Crystal & Space group & Case & Theory & Result \\
\hline
NbMnCo & Imma & (110) surface & an ML model of the study of adsorption in HSE06 (starting from r2SCAN+rVV10's structures) & DFT-HSE06 adsorption energy of atomic hydrogen -1.0 eV \\
InCuTb(11-21) & #189 & - & ML-BEEF-vdW, on RPBE's structures & C adsorption energy (BEEF-vdW) 2.3 eV \\
BiRhPd2Te3 & P3m1 & (0001) surface & ML-RPBE & oxygen adsorption energy calculated with the RPBE functional 1.8 eV \\
OsEu$_3$O$_7$(010) & #63 & - & ML-r2SCAN & ΔE_H$_2$O* (r2SCAN) -1.0 eV \\